Surrogate-model predictions

Q: What does ML-predicted HSE06 give for a complex of interstitial manganese and an extra, interstitial oxygen atom in diamond cubic Si (Fd-3m)?
A: The energy released by the reaction Mn_i(+1) + O_i(0) → Mn_i–O_i(+1) is 0.83 eV.

Q: What does ML-predicted HSE06 give for interstitial Na beside a Ni atom occupying a Si site in 4H-SiC?
A: The complex binding energy with E_F at the conduction band's bottom is 1.4 eV.